Compound; Symmetry; Case; Theory; E_surf [J m⁻²]
rhombohedral Ca2Ag12Ga5; R-3m, no. 166; (0001)-oriented surface; ML-r²SCAN; 0.85
orthorhombic Ga5Bi; Cmmm, no. 65; (010)-oriented surface; ML-r²SCAN; 0.28